Neural-network predictions for known or invented materials (not first-principles results)

With ML-r²SCAN+rVV10, we obtain for rhombohedral AuInSe$_{2}$ (No. 166) a widest phonon gap of 29 cm-1. With ML-r2SCAN meta-GGA, we obtain for tetragonal Hf$_{8}$Ta$_{2}$V$_{11}$Ir (No. 111) an elastic constant (C11) of 210 GPa. Calculations on tetragonal HfFe$_{3}$ (No. 123) with ML-r2SCAN meta-GGA yield a transverse sound speed of 2.4 km/s. With ML-r²SCAN+rVV10, we obtain for monoclinic TaNb$_{2}$Se$_{6}$ (No. 12) a magnetic moment of 0.00 μB per atom.